# Neural-network predictions for real and hypothetical materials (not first-principles results)

| formula | space group | case | theory | result |
|---|---|---|---|---|
| AgMgInSe₃ | P4̄, No. 81 | neutral indium-site vacancy (V(In)) | ML-r²SCAN | vacancy-induced change in total magnetic moment 0.973 μ_B |
| La₂Mg₃₆O₃₉ | P4̄m2, No. 115 | - | ML-r²SCAN | net magnetic moment μ 0.000 μ_B/atom |